Machine-learning estimates, not calculations

{"compound": "C15 YPt2(100)/orthorhombic CoB(210)", "method": "surrogate r²SCAN+rVV10", "ideal work of separation [J/m2]": 3.2}
{"compound": "hexagonal Nb3Se4(10-10)/orthorhombic Ca2SnO4(101)", "method": "surrogate r²SCAN+rVV10", "remark": "this method failed a lab check: work of separation", "ideal work of separation [J/m2]": 1.6}
{"compound": "Fm-3m SrCl2(110) on R-3 Ba2BiSbO6(10-14)", "method": "surrogate r²SCAN+rVV10", "ideal work of separation [J/m2]": 0.8}
{"compound": "hexagonal Cd(0001)/bcc Ta(110)", "method": "surrogate r²SCAN+rVV10", "ideal work of separation [J/m2]": 2.7}
{"compound": "monoclinic TaSe3(10-1)/cubic GaN(111)B", "method": "surrogate r²SCAN+rVV10", "remark": "this method failed a lab check: work of separation", "ideal work of separation [J/m2]": 0.5}
{"compound": "fluorite-type PrH2(110)/hexagonal TaSi2(10-10)", "method": "surrogate r²SCAN+rVV10", "ideal work of separation [J/m2]": 2.4}
{"compound": "Pmmn Cu3Ge(001) on Fm-3m ZrN(100)", "method": "surrogate r²SCAN+rVV10", "ideal work of separation [J/m2]": 1.9}
{"compound": "rutile RuO2(110)/rhombohedral KBrO3(11-20)", "method": "surrogate r²SCAN+rVV10", "remark": "this method failed a lab check: work of separation", "ideal work of separation [J/m2]": 1.3}
{"compound": "Pnma Sb2Se3(100) on P4/nmm BiOCl(001)", "method": "surrogate r²SCAN+rVV10", "ideal work of separation [J/m2]": 0.2}
{"compound": "Nb(110) on Ga2O3(010) (β-gallia structure)", "method": "surrogate r²SCAN+rVV10", "remark": "this method failed a lab check: a work of adhesion's change between two substrates", "ideal work of separation [J/m2]": 3.4}
{"compound": "rhombohedral Al2O3(01-12)/tetragonal SrWO4(101)", "method": "surrogate r²SCAN+rVV10", "ideal work of separation [J/m2]": 0.8}
{"compound": "tetragonal SrMoO4(001)/rhombohedral CuRhO2(01-12)", "method": "surrogate r²SCAN+rVV10", "ideal work of separation [J/m2]": 0.9}